These calculated values have been blurred a little, so none is exact

Compound, Space group, Case, Method, Charge-conserving binding energy for C_O(+2) + Sn_Hf(0) → C_O–Sn_Hf(+2) [eV]
monoclinic HfO2, P21/c, nearest-neighbor pair of Sn substituting for Hf and a C_O substitution, approximate HSE06, 1.31